| Formula | Symmetry | System | Theory | Remark | Result |
|---|---|---|---|---|---|
| CaHPO4 | P1 | (011) surface | ML-r²SCAN+rVV10 | - | ionization energy 6.76 eV |
| Al$_2$Se$_3$ | P$\bar{6}$2c, #190 | (10$\bar{1}$2) slab, from the bulk band edges | ML-r²SCAN+rVV10 | - | ionization energy 6.19 eV |
| junction between β-Al$_{0.25}$In$_{0.5}$Ga$_{1.25}$O$_3$ and β-Ga$_2$O$_3$ on a ($\bar{2}$01) β-Al$_{1.25}$In$_{0.5}$Ga$_{0.25}$O$_3$ substrate | - | - | an ML model of a dielectric-dependent hybrid+SOC | this method failed a lab check | CBO (second layer − the first layer) -0.04 eV |
| Zn$_2$Ir$_2$H | Cmce, #64 | (011) slab | ML-GGA-PBEsol | - | workfunction 4.80 eV |
| Yb$_2$Lu$_2$TaAl$_3$O$_{12}$ | Cmme, #67 | - | ML-r²SCAN | - | average electron effective mass 1.62 mₑ |
| Cu$_3$Zn$_2$AsO$_6$ | R$\bar{3}$c, #167 | temperature: 300 | ML-r²SCAN | - | isotopically pure average lattice thermal conductivity at 300 K (r2SCAN, BTE) 8.7 W/m·K |
| amorphous Si$_{0.65}$Mg$_{0.35}$O$_{1.53}$N$_{0.08}$ | - | - | ML-r²SCAN | a learned potential made the glass | predicted E$_g$ including tail states 3.90 eV |
| amorphous Mg$_{0.63}$Ge$_{0.37}$O$_{1.14}$N$_{0.16}$ | - | - | ML-r²SCAN | a learned potential made the glass | E$_{form}$ -2.32 eV per atom |
| TlSe (100)/SnSe (100) [Pnma] heterointerface, coincidence cell 2 | - | - | ML-r²SCAN+rVV10 with HSE06 band edges | - | VBO (film − the substrate) -0.53 eV |
| Cs2PbBe2F8 | P43212 | - | ML-HSE | - | ion-clamped dielectric constant 2.30 |
| BaMg$_3$Nb$_2$As$_2$O$_{14}$ | Amm2, #38 | - | ML-r²SCAN | - | average electron effective mass 1.15 mₑ |
| MgSc$_2$Te$_4$ | Pnma, #62 | - | ML-r²SCAN+rVV10 | - | average electron effective mass 0.73 mₑ |
| TiS$_2$ | P$\bar{3}$m1, #164 | (0001) slab | ML-r²SCAN+rVV10 | - | ionization energy 6.08 eV |
| C11H16BNO4 | P21 | - | ML-r²SCAN+rVV10 | - | E$_{form}$ -0.40 eV per atom |
| amorphous Si$_{0.57}$Al$_{0.43}$O$_{1.53}$N$_{0.17}$ | - | - | ML-r²SCAN | a learned potential made the glass | predicted E$_g$ including tail states 3.93 eV |
| amorphous Ge16S34Se50 | - | - | ML-r²SCAN+D3 | a learned potential made the glass | predicted energy gap excluding band tails 1.98 eV |
| Ti$_2$TaGaC$_8$ | P$\bar{6}$m2, #187 | - | ML-r²SCAN | - | unscreened plasma frequency 3.87 eV |
| Mg(0001) on MoO2(100) (tugarinovite structure) | - | - | ML-r²SCAN+rVV10 | this method failed a lab check | work of interfacial separation per unit area 1.86 J m⁻² |
| Pa5Se4S | R-3m | neutral Pa vacancy, Pa-rich | ML-r²SCAN | - | E$_{form}$ 0.85 eV |
| ZnS (110) covered by Fe$_3$Si | - | - | ML-r²SCAN | - | interfacial energy 2.09 J m⁻² |
| AgZn$_3$ | Pnma, #62 | - | ML-r²SCAN, quasi-harmonic to first order | - | average linear CTE at 300 K (r2SCAN) 23.9 10⁻⁶/K |
| Ti6Mn5Si | Pmmn | neutral Mn vacancy, Mn-rich | ML-r²SCAN | - | E$_{form}$ 1.43 eV |
| SrPd$_2$Al$_8$ | P$\bar{1}$, #2 | - | ML-r²SCAN | - | shear modulus G 48.8 GPa |
| Pt$_5$Se$_5$S$_3$O$_2$ | P2$_1$/c, #14 | - | ML-r²SCAN | without LO-TO splitting | highest phonon wavenumber at q = 0 (without LO–TO splitting) 674 1/cm |
| GdCuS$_2$ | R$\bar{3}$m, #166 | - | ML-HSE | - | predicted band-gap energy 2.82 eV |
| 4H-SiC channel with an amorphous Ti$_{0.7}$Hf$_{0.3}$O$_{1.71}$N$_{0.19}$ dielectric | - | - | ML-r²SCAN with hybrid band edges | a learned potential made the glass; this method failed a lab check | conduction band discontinuity (insulator relative to the semiconductor) -0.44 eV |
| MnIn$_2$FeCo | P4/mmm, #123 | - | ML-r²SCAN | - | unscreened plasma frequency 3.65 eV |
| amorphous Ga32Sb20Se35Te13 | - | - | ML-HSE | a learned potential made the glass | predicted energy gap excluding band tails 1.86 eV |
| BaMoO$_3$ (100) on a BaAu$_2$P$_4$ (011) substrate | - | - | ML-r²SCAN+rVV10 with HSE06 band edges | this method failed a lab check | n-type barrier height 0.47 eV |
| CoNi$_2$Pt | Pmm2, #25 | (132) slab | ML-r²SCAN | - | γ$_{surf}$ 1.98 J m⁻² |
| Zn$_2$Cd$_3$Hg$_3$Te$_4$S$_4$ | P2$_1$, #4 | (10$\bar{1}$) slab | ML-r²SCAN | - | ionization energy 5.63 eV |
| Ti$_2$Co$_2$In | Immm, #71 | (105) slab | ML-r²SCAN | - | workfunction 4.27 eV |